Estimated by a model fitted to DFT

Crystal; Theory; Remark; Ideal work of separation [J m-2]
P63/mmc NiSb(0001) deposited on I41/amd BaCu2O2(100); ML-predicted r²SCAN+rVV10; this method failed a lab check: work of separation; 1.73
Be(0001) on a B-terminated MoB2(0001) substrate; ML-predicted r²SCAN+rVV10; this method has passed no lab check, and failed one on pairs that react; 2.92